Machine-learning estimates, not calculations

When P21/c MoO2(10-1) on P3221 SiO2(10-10) is calculated with ML-predicted r²SCAN+rVV10 (remark: this method failed a lab check: work of separation), the separation work is 3.2 J/m2. When a BaAgP (10-12)/Sm2O2S (0001) junction is calculated with ML-predicted r²SCAN+rVV10, the separation work is 0.7 J/m2. We ran ML-predicted r²SCAN+rVV10 on a ZnSnAs2 (110)/WS2 (0001) junction and found that its separation work is 0.2 J/m2. When a TiTe2 (0001)/TiSb2 (101) junction is calculated with ML-predicted r²SCAN+rVV10, the separation work is 0.6 J/m2. When a tetragonal HfO2 (101)/Ca3SnO (100) junction is calculated with ML-predicted r²SCAN+rVV10, the separation work is 1.2 J/m2. When Fd-3m ScNi2(111) on I4/mcm CuAl2(110) is calculated with ML-predicted r²SCAN+rVV10, the separation work is 4.4 J/m2. We ran ML-predicted r²SCAN+rVV10 on a TmTl (111)/hexagonal La (0001) junction and found that its separation work is 2 J/m2. When a RbNdO2 (0001)/BP (111)B junction is calculated with ML-predicted r²SCAN+rVV10, the separation work is 0.7 J/m2. When a ZrGe (001)/RbO (001) junction is calculated with ML-predicted r²SCAN+rVV10 (remark: this method failed a lab check: work of separation), the separation work is 0.3 J/m2. When a Pd (111)/LaYO3 (110) junction is calculated with ML-predicted r²SCAN+rVV10 (remark: this method failed a lab check: work of separation), the separation work is 1.3 J/m2. We ran ML-predicted r²SCAN+rVV10 on a CaIn2P2 (0001)/hexagonal CdS (11-20) junction and found that its separation work is 1.1 J/m2. We ran ML-predicted r²SCAN+rVV10 on a Cu (110)/BaZnOS (110) junction (remark: this method failed a lab check: work of separation) and found that its separation work is 1.7 J/m2. We ran ML-predicted r²SCAN+rVV10 on a V2B3 (111)/Co2MnGa (100) junction and found that its separation work is 4.6 J/m2. When a CoAl (110)/CaMg2Sb2 (0001) junction is calculated with ML-predicted r²SCAN+rVV10 (remark: this method failed a lab check: work of separation), the separation work is 1.6 J/m2. We ran ML-predicted r²SCAN+rVV10 on P63/mmc Ti2AlN(0001) on I41md TaP(101) and found that its separation work is 4.5 J/m2. We ran ML-predicted r²SCAN+rVV10 on a ZrIr3 (100)/TlI (111) junction (remark: this method failed a lab check: work of separation) and found that its separation work is 1.4 J/m2.